Surrogate-model predictions

ML-HSE06 run on 4H-silicon carbide, Oᵢ–Pt_C complex (remark: shallow levels aren't counted) finished: trap depth E_c − E_t (-1/-2) = 0.44 eV
ML-estimated r2SCAN run on Al₂O₃ (alumina) [C2/m], migration of the tantalum interstitial, θ-phase, q = +5 finished: migration barrier = 2.27 eV